Estimated by a model fitted to DFT

- YRh2 (111)/TmTl (111): estimated r2SCAN+rVV10 work of separation 3.49 J m⁻²
- HfTe2 (0001)/ZrTe2 (0001): estimated r2SCAN+rVV10 work of separation 0.34 J m⁻²
- PtCoO2 (01-12)/AlB2 (10-11): estimated r2SCAN+rVV10 work of separation 2.42 J m⁻²
- HoMg (100)/InP (100): estimated r2SCAN+rVV10 (remark: this method failed a lab check: work of separation) work of separation 3.18 J m⁻²
- CoGa3 (111)/ScB2 (10-11): estimated r2SCAN+rVV10 work of separation 2.56 J m⁻²
- tetragonal YSi2 (103)/TaN (11-20) [P-62m]: estimated r2SCAN+rVV10 work of separation 1.94 J m⁻²
- Cu2SnTe3 (121)/Ta5Si3 (110): estimated r2SCAN+rVV10 work of separation 2.75 J m⁻²
- BaSrTi2O6 (100) [perovskite (110)]/CdF2 (110): estimated r2SCAN+rVV10 work of separation 1.47 J m⁻²
- Pnnm Zr2Se(010) on R-3m As(0001): estimated r2SCAN+rVV10 work of separation 1.76 J m⁻²
- ThTe (110)/FePt (001): estimated r2SCAN+rVV10 work of separation 3.36 J m⁻²
- Cd (10-10)/Nb3Te4 (10-10): estimated r2SCAN+rVV10 work of separation 1.05 J m⁻²
- Cd (0001) on a SrF2 (111) substrate: estimated r2SCAN+rVV10 (remark: this method failed a lab check: a work of adhesion's change between two substrates) work of separation 0.32 J m⁻²
- Hf5Te4 (110)/Rh (111): estimated r2SCAN+rVV10 work of separation 2.74 J m⁻²
- Fe(110) on NbSi2(0001) (C40 structure): estimated r2SCAN+rVV10 (remark: this method has passed no lab check, and failed one on pairs that react) work of separation 4.5 J m⁻²
- ZrRh3 (110)/NiSi2 (110): estimated r2SCAN+rVV10 work of separation 4.47 J m⁻²
- Co2MnSn (100)/SiGe (110): estimated r2SCAN+rVV10 (remark: this method failed a lab check: work of separation) work of separation 3.47 J m⁻²
- Pnnm Bi2O2S(110) on Pnma CuSbS2(001): estimated r2SCAN+rVV10 work of separation 0.55 J m⁻²
- P-6m2 WN(0001) on P-6m2 ZrTe(11-20): estimated r2SCAN+rVV10 work of separation 3.13 J m⁻²
- Hf (0001) on a NaTaO3 (010) substrate: estimated r2SCAN+rVV10 (remark: this method failed a lab check: a work of adhesion's change between two substrates) work of separation 1.36 J m⁻²
- CoAl (100)/Au2O3 (110): estimated r2SCAN+rVV10 (remark: this method failed a lab check: work of separation) work of separation 5.53 J m⁻²
- Ag2BaS2 (0001)/BaTe2 (100): estimated r2SCAN+rVV10 work of separation 0.62 J m⁻²
- V3Sn (110)/Pt2Si (112): estimated r2SCAN+rVV10 work of separation 4.86 J m⁻²
- P21/m MoTe2(001) on P21/m Nb2Se3(10-1): estimated r2SCAN+rVV10 work of separation 0.37 J m⁻²
- Pm-3n Mo3Si(100) on Pm-3m LaAlO3(100): estimated r2SCAN+rVV10 (remark: this method failed a lab check: work of separation) work of separation 1.69 J m⁻²
- PtS2 (0001)/LuVO4 (100): estimated r2SCAN+rVV10 work of separation 0.37 J m⁻²
- P212121 KAs(001) on P4/nmm ThOTe(001): estimated r2SCAN+rVV10 work of separation 0.39 J m⁻²
- R-3 BaSnF6(01-12) on I-42d AgAlTe2(103): estimated r2SCAN+rVV10 work of separation 0.53 J m⁻²
- Ni (001) on a B-terminated VB2 (0001) substrate: estimated r2SCAN+rVV10 (remark: this method has passed no lab check, and failed one on pairs that react) work of separation 5.17 J m⁻²
- ErMg (111)/Ir3Si (101): estimated r2SCAN+rVV10 work of separation 4.38 J m⁻²
- LaPt2 (100)/Rh (100): estimated r2SCAN+rVV10 work of separation 4.04 J m⁻²
- KZnF3 (100)/Sr3As4 (110): estimated r2SCAN+rVV10 work of separation 1.22 J m⁻²
- YbIn (110)/Lu2O3 (110): estimated r2SCAN+rVV10 (remark: this method failed a lab check: work of separation) work of separation 2.05 J m⁻²